Machine-learning estimates, not calculations

Crystal; Symmetry; Case; Theory; Remark; Transition level above valence band (+3/+2) [eV]
α-Al2O3; R-3c; Fe on Al's site next to S on O's site; surrogate HSE; shallow levels aren't counted; 0.82